Machine-learning estimates for known or invented materials

ML-r²SCAN run on amorphous silicon magnesium titanium oxynitride (Si₀.₇Mg₀.₂Ti₀.₁O₁.₆₄₃N₀.₁₀₅) (remark: a learned potential made the glass) finished: energy of formation per atom = -2.8 eV per atom
ML-r²SCAN run on (11-20)-oriented hexagonal Pt₂Si₃ surface in P6₃/mmc, #194 finished: electron work function = 4.9 eV
ML-r2SCAN+rVV10 run on triclinic Tl₃Mn₂US₆ in P-1, #2 finished: conduction-band effective mass = 4 m_0
ML-r²SCAN run on (0 1 0)-oriented orthorhombic Mg₅Mn₂InNi₁₄Pt₈ surface in Pmmn, #59 finished: electron work function = 4.4 eV
ML-r²SCAN run on (0 3 1)-oriented orthorhombic ThTaN₃ surface in Pnma, #62 finished: specific surface energy = 1.4 J m⁻²
ML-r²SCAN run on DyY3TaNb3O16 in P-1, Nb and Y on each other's sites, charge: 0 finished: swap energy ΔE_swap for two nearby atoms = 1.9 eV
ML-r²SCAN run on cubic K₃RbZn₄F₁₂ in Pm-3m, #221, at a temperature of 300 K finished: isotopically pure lattice thermal conductivity = 2.3 W/(m·K)
ML-r²SCAN run on orthorhombic Au(LaF₆)F in Imma, #74 finished: hole effective mass = 10 m_0